Predictions of a model fitted to DFT (not simulated directly).

Crystal & Space group & Case & Functional & Remark & Result \\
\hline
trigonal Ti₁₀Ga₆N & P3m1, no. 156 & neutral point defect Va_N, at the N-rich extreme & ML-r2SCAN & - & defect formation energy 4.38 eV \\
GaAsSb (Sb content 75%)/In₀.₂₅Ga₀.₇₅As₀.₃₁₂₅Sb₀.₆₈₇₅ heterojunction, strained to GaSb (001) & - & - & ML-HSE06 + SOC & this method failed a lab check & valence-band edge of the first layer above that of the second layer 0.07 eV \\